1. PbFeIO6 [P312], (11-22) surface: ML-r2SCAN meta-GGA surface energy γ 0.64 J m-2
2. Ta2MoN [Pmn21], (110) surface: ML-r2SCAN meta-GGA surface energy γ 2.77 J m-2
3. Pt4Ga4Be2TbCa2(101) surface [P-4]: ML-DFT (PBEsol) surface energy γ 1.23 J m-2
4. Rh11Mg2(111) surface [Pm-3]: ML-r2SCAN meta-GGA surface energy γ 2.03 J m-2
5. Pt12Th(010) surface [Immm]: ML-r2SCAN meta-GGA surface energy γ 1.53 J m-2
6. Pt2SrSb2(100) surface [P4/nmm]: ML-r2SCAN meta-GGA surface energy γ 0.62 J m-2
7. Pd5SiB [P4/mmm], (111) surface: ML-r2SCAN meta-GGA surface energy γ 1.63 J m-2
8. Cs2Na2SnGe11As10P2 [P1], (001) surface: ML-r2SCAN meta-GGA surface energy γ 0.26 J m-2